Estimates, from a fitted model

Table. ML-estimated fundamental gap [eV].
Bi2Mo0.8W0.2O6 | 2.61
CaP2 | 1.44
Ba0.4Sr0.6SmCuS3 | 2.20
Nb3S6Sr | 0.70
CsGd0.9Sm0.1Se2 (space group No. 166) | 2.95
Mo2RhS4 | 0.74
N0.92O0.08P | 3.37
Zn6Te5Cl2 | 2.17
Ca2IKO6 | 3.63
PBrS | 2.75
F5KSe | 5.87
AlBr2.82Cl0.18 | 5.40
Cs3Fe3N4Cl4 (space group Fm-3m) | 1.91
Pb0.7Sr0.3Se | 1.11
Ca4S10Ti3 | 0.86
Tl4V2Te11 (space group P-1) | 0.47
As2O8SmTb | 5.22
BF2O3RbZn2 | 6.07
Ce7.3Nd0.7Sb2S15 (space group I41cd) | 1.89
Ba7O9Sr2 | 4.14
Ca6Cs8Si5Te20 | 2.06
CdSc2Te4 | 0.80
AgGeLaSe4 | 1.93
Cd2Ga6H4O13 | 3.84
Sn0.08Ge0.92O | 2.48
Ti0.7Ir0.3O2 | 1.02
RbNb2.82Ta0.18Te2O12 | 3.49
BaO4Sm2 | 4.72
Cd0.7Hg0.3Cl2 | 4.93
PRhS4 | 1.65
BaCs2GeS4 | 3.68
Si0.8Ga0.2 | 0.70